ML-r2SCAN with HSE06's shift predicts that amorphous Ta57Nb43 oxide (remark: a learned potential made the glass; this method failed a lab check) has a predicted optical gap E_opt from Tauc extrapolation of 4.3 eV.

ML-r2SCAN with HSE06's shift gives amorphous Si73Zr15B12 oxide (remark: a learned potential made the glass; this method failed a lab check) a predicted optical gap E_opt from Tauc extrapolation of 6.1 eV.